Source of all values: a machine-learned model estimating the named method's output, not calculations or measurements. Some random noise has been added.

For the binding energy of the complex for neutral defects (isolated defects minus complex) of Cl on O's site next to interstitial Au in α-Al2O3 (R-3c), ML-HSE06 yields about 3.1 eV.
As for Pd at the Ge position next to Na at the Si position in zinc-blende Si₀.₅Ge₀.₅ (F-43m, ordered alloy structure), the E_bind (isolated defects minus complex) for neutral defects with ML-HSE06 comes out at about 1.9 eV.
The table lists the ML-r²SCAN relaxed adhesion energy (work per area to split the interface, minimized over which surface keeps the impurity) for baddeleyite-structured ZrO2(001) covered first with 11.2 atoms of H per square nanometre and then with Fe(110) (remark: not checked against measurements) as 0.46 J/m^2.
With ML-HSE06, the complex binding energy (neutral pair from neutral constituents, positive if bound) for the antimony-hydrogen pair (Sb(Se)–H(Se)) in zinc blende ZnSe (No. 216) is 1.35 eV.
Result for the tungsten-aluminum pair (W_Cu–Al_i) in cuprite (Cu2O), ML-HSE06 level, binding energy (positive if they attract) (between neutral defects): about 2.08 eV.
Note on a vacancy of As next to N on As's site in zinc-blende GaAs (F-43m): binding energy (positive if they attract) (between neutral defects) with ML-HSE06 is 0.5 eV.
